Machine-learning estimates, not calculations

formula; theory; remark; result
Cmcm HfTe5(010) on I4/m Ga2Te5(100); estimated r²SCAN+rVV10; this method failed a lab check: work of separation; work of interfacial separation 0.2 J m⁻²
Ta2C(0001) on top of MgPd(111); estimated r²SCAN+rVV10; -; work of interfacial separation 3.71 J m⁻²
Al(111) on top of ThIr5(0001); estimated r²SCAN+rVV10; -; work of interfacial separation 5.53 J m⁻²
HfC(100) on top of MnPt(001); estimated r²SCAN+rVV10; -; work of interfacial separation 2.88 J m⁻²
ErMg(111) on top of MgV2O6(10-1); estimated r²SCAN+rVV10; this method failed a lab check: work of separation; work of interfacial separation 2.7 J m⁻²
Cu2MgSiSe4(010) on top of NaCl(100); estimated r²SCAN+rVV10; -; work of interfacial separation 0.22 J m⁻²
Ru2Si(001) on top of RuAl(100); estimated r²SCAN+rVV10; -; work of interfacial separation 5.01 J m⁻²
CaF2(110) on top of Lu2WO6(001); estimated r²SCAN+rVV10; -; work of interfacial separation 1.83 J m⁻²
Ta2O5(100) on top of LiO(0001); estimated r²SCAN+rVV10; -; work of interfacial separation 0.78 J m⁻²
CuTe(001) on top of Cu(111); estimated r²SCAN+rVV10; -; work of interfacial separation 1.05 J m⁻²
Al(110) on top of Tc(10-11); estimated r²SCAN+rVV10; -; work of interfacial separation 4.26 J m⁻²
RuSi(100) on top of Rb2HgO2(001); estimated r²SCAN+rVV10; -; work of interfacial separation 0.37 J m⁻²
YZn(100) on top of Mo5Si3(110); estimated r²SCAN+rVV10; -; work of interfacial separation 3.38 J m⁻²
ZrSiO4(100)/Ce(001) interface; estimated r²SCAN+rVV10; this method failed a lab check: a work of adhesion's change between two substrates; work of separation (WoS) 1.74 J m⁻²
Cs(111) on top of B(10-11); estimated r²SCAN+rVV10; this method failed a lab check: work of separation; work of interfacial separation 0.98 J m⁻²
Li(100) on top of LiPd(0001); estimated r²SCAN+rVV10; -; work of interfacial separation 2.36 J m⁻²
Cr3C(010) on top of GeSe(100); estimated r²SCAN+rVV10; this method failed a lab check: work of separation; work of interfacial separation 3.13 J m⁻²
ScAs(100) on top of LaMg(100); estimated r²SCAN+rVV10; -; work of interfacial separation 1.63 J m⁻²
P63/mmc Dy(10-10) on Pm-3m NiAl(110); estimated r²SCAN+rVV10; -; work of interfacial separation 2.62 J m⁻²
CuPd(110) on HfSi2(101) (C49 structure); estimated r²SCAN+rVV10; this method has passed no lab check, and failed one on pairs that react; work of separation (WoS) 3.45 J m⁻²
Pnma Ni3B(010) on P63/mmc Co(0001); estimated r²SCAN+rVV10; -; work of interfacial separation 4.8 J m⁻²
Im-3m Ta(110) on Cmc21 Rb2S3(110); estimated r²SCAN+rVV10; this method failed a lab check: work of separation; work of interfacial separation 1.65 J m⁻²
I41/amd MoB(001) on Fm-3m Pd(110); estimated r²SCAN+rVV10; -; work of interfacial separation 4.2 J m⁻²
Os(0001) on top of TlInTe2(100); estimated r²SCAN+rVV10; this method failed a lab check: work of separation; work of interfacial separation 1.87 J m⁻²
Pmmn RuB2(110) on Fm-3m Ni(100); estimated r²SCAN+rVV10; -; work of interfacial separation 4.46 J m⁻²
Nb(110) on top of KLaO2(0001); estimated r²SCAN+rVV10; this method failed a lab check: work of separation; work of interfacial separation 0.36 J m⁻²
PdTe(0001) on top of Pd2Si(0001); estimated r²SCAN+rVV10; -; work of interfacial separation 2.33 J m⁻²
Gd3NbO7(010) on top of Ge2ON2(110); estimated r²SCAN+rVV10; -; work of interfacial separation 1.6 J m⁻²
Pt2Si3(0001) on top of BAs(110); estimated r²SCAN+rVV10; this method failed a lab check: work of separation; work of interfacial separation 1.87 J m⁻²
Ni3Sn4(20-1) on top of Rh(111); estimated r²SCAN+rVV10; -; work of interfacial separation 3.49 J m⁻²
Pm-3m LaB6(111) on Fm-3m Co(100); estimated r²SCAN+rVV10; -; work of interfacial separation 2.72 J m⁻²
Pd2Si(0001) on top of Ca2Pt3O8(0001); estimated r²SCAN+rVV10; this method failed a lab check: work of separation; work of interfacial separation 1.61 J m⁻²